Estimates for ideal, clean interfaces

Pd(111) on N-ended Ti3AlN(111) (antiperovskite structure) by ML-r²SCAN+rVV10 (remark: this method has passed no lab check, and failed one on pairs that react) => work of separation 3.72 J/m²